Within ML-r2SCAN, Ga₃SnCa₂ (C2/m) is found to have an Im ε_inter at ħω = 2 eV of 24.6.
Within ML-r2SCAN, In₂CuRh₄Sc (P4/mmm) is found to have an Im ε_inter at ħω = 2 eV of 21.5.
SnCu₈Ga₃Mn₄YSr₂ (P6̄m2) was studied in ML-r2SCAN, where its Im ε_inter at ħω = 2 eV equals 14.4.
Within ML-r2SCAN, RuAg₅Ga₂Zn₁₄Y₂ (P3̄m1) is found to have an Im ε_inter at ħω = 2 eV of 21.8.